Within ML-r²SCAN+rVV10, R-3m NaN3(01-12) on P42/nmc ZrO2(100), fit 2 (remark: this method failed a lab check) is found to have a separation work of 0.85 J/m2. monoclinic In6S7(001) on hexagonal MoSe2(0001), fit 2 was studied in ML-r²SCAN+rVV10 with HSE06 band edges, where its band offset VBM(In6S7) − VBM(MoSe2) equals 0.06 eV. the tetragonal SnO2(100)/orthorhombic ZnAs(001) interface, fit 3 was studied in ML-r²SCAN+rVV10 (remark: this method failed a lab check), where its separation work equals 0.92 J/m2. non-crystalline 64.7TeO2-11.6Nb2O5-19.7WO3-4Al2O3 (mol%) was studied in ML-r²SCAN+rVV10 (remark: a learned potential made the glass), where its formation energy relative to the pure elements equals -1.82 eV atom⁻¹. The (021) face of CuUCl6 (copper uranium chloride) [C2/m, No. 12] was studied in ML-r²SCAN+U+rVV10, where its IP equals 6.70 eV. The As_Te defect in TePbO3 [R-3, No. 148] was studied in an ML model of the study of a defect (r²SCAN+rVV10, against HSE06's band edges) (remark: further charges may be stable), where its defect formation energy at mid-gap under the most favorable growth conditions equals 0.62 eV. The (112) face of Tl3InAt4 [I4/mmm, No. 139] was studied in ML-r²SCAN+rVV10, where its IP equals 4.97 eV. CH2ClHgN5 [P21/c] was studied in ML-r²SCAN+rVV10, where its shear modulus G equals 11.7 GPa. Within ML-HSE06, on the structure from r²SCAN, Y2MnBe3Se3S4 [I-42m, No. 121] is found to have a high-frequency dielectric constant of 6.07. The As_Si defect in magnesium silicon arsenide (MgSiAs2) [I-42d, No. 122] was studied in ML-DFT-HSE06 (remark: further charges may be stable), where its trap level E_t − E_v (+1/0) equals 1.27 eV. Within ML-r²SCAN+rVV10, amorphous In82Cr18 oxide (remark: a learned potential made the glass) is found to have a formation energy relative to the pure elements of -1.93 eV atom⁻¹. the Ti(0001)/LiCl(110) (rock salt structure) interface was studied in ML-r²SCAN+rVV10 with HSE06 band edges, where its electron Schottky barrier equals 2.38 eV. Within ML-DFT-r2SCAN, CuHg2AlS4 (copper mercury aluminum sulfide) [I-4, No. 82] is found to have a CBM effective mass of 0.122 m_0. Within an ML model of a learned potential, amorphous Si65Ni35 oxide is found to have a ρ of 2.61 g/cc. intermetallic Nb15Al [Pm-3m, No. 221] was studied in ML-DFT-r2SCAN, where its shear modulus G equals 33.7 GPa. Within ML-DFT-r2SCAN, CuMg2GaSe4 [I-42m] (at 300 K) is found to have an isotopically pure κ_ph of 6.1 W/(m K).